* rhombohedral Ba₃Mn₂Cd₇Sn₃Te₁₈ (No. 166), Sn and Te on each other's sites, charge: 0: ML-r2SCAN+rVV10 energy to exchange two nearby atoms 1.54 eV